## magnesium selenide MgSe [No. 186]
ML-r²SCAN results
bulk modulus B_0: 50.1 GPa

## LiMgZnCd2Ga3 [Pmmn]
ML-r²SCAN results
bulk modulus B_0: 56 GPa

## tungsten ruthenium cobalt carbide W2RuCo2C [No. 187]
ML-r²SCAN results
bulk modulus B_0: 305 GPa

## Y6AuZn5 [Cmmm]
ML-r²SCAN results
bulk modulus B_0: 69 GPa

## CsH3S2O8 [No. 14]
ML-r²SCAN results
bulk modulus B_0: 15.4 GPa

## YHf3Ni4 [P-4m2]
ML-r²SCAN results
bulk modulus B_0: 131 GPa

## Pd-Sn compound Pd4Sn3 [No. 12]
ML-r²SCAN results
bulk modulus B_0: 123 GPa

## Sn7In15Zn9BiN32 [No. 8]
ML-r²SCAN results
bulk modulus B_0: 141 GPa